Estimates for ideal, clean interfaces

Crystal & Method & Remark & Work of separation [J m-2] \\
\hline
Ce(111)/La-terminated La$_{2}$SiO$_{5}$(010) interface & surrogate r2SCAN+rVV10 & this method failed a lab check: a work of adhesion's change between two substrates & 1.4 \\
MoSi2-type TaNi$_{2}$(112) on CaCu5-type YCo$_{5}$(11$\bar{2}$1) & surrogate r2SCAN+rVV10 & - & 5.2 \\